{"compound": "amorphous 86.9Al₂O₃–13.1MgO (mol%)", "method": "ML-r2SCAN+rVV10", "remark": "a learned potential made the glass", "modulus of elasticity in tension [GPa]": 158}
{"compound": "a-Sb₃₃La₂₄Te₂₃Se₂₀", "method": "ML-r2SCAN+rVV10", "remark": "a learned potential made the glass", "modulus of elasticity in tension [GPa]": 34}